compound, symmetry, method, resistivity at 300 K [μΩ cm]
Ti2WO, P63/mmc, ML-DFT-PBEsol, 25.2
Ag2P3, P63/mmc, ML-DFT (r2SCAN), 31.7
Zr2AlB, P63/mmc, ML-PBEsol + SOC, 35.8
DyAlB4, P-6m2, ML-DFT (r2SCAN), 12.3
Mo7Al, Amm2, ML-DFT (r2SCAN), 31.1
Sc8Mg, Fmmm, ML-DFT (r2SCAN), 101
LaPt2Rh, P6222, ML-PBEsol + SOC, 61
HoCuGa2, P4/nmm, ML-PBEsol + SOC, 22.5
Ca4Cu3Zn, Pmm2, ML-DFT (r2SCAN), 14.9
BaB4, P4/mbm, ML-DFT (r2SCAN), 35.4
LuTlNiGe2, Pc, ML-DFT (r2SCAN), 40.8
TbHo3Mn2Fe6Ni4, P-6m2, ML-DFT (r2SCAN), 65
V6Mo5Ge, Immm, ML-DFT (r2SCAN), 33.0
NaTaW2N4, R-3m, ML-DFT (r2SCAN), 53
Sc4GaS2, Cmcm, ML-DFT (r2SCAN), 85
HfZr9Al2, P4/mmm, ML-DFT-PBEsol, 75
CsLiGaCu2SnSe6, Cmcm, ML-DFT (r2SCAN), 92
CaNiZn2, P3m1, ML-DFT-PBEsol, 14.2
YScFe2Si2, Pnna, ML-DFT-PBEsol, 119
U2Ni18As7, P-31m, ML-PBEsol + SOC, 117
LiNi2La, Cmcm, ML-DFT (r2SCAN), 45.7
AlB2, P6/mmm, ML-DFT-PBEsol, 3.41
Nb2PdAl3, Pmma, ML-DFT (r2SCAN), 28.2
Sn4Bi2As2Se3S, R-3m, ML-DFT (r2SCAN), 87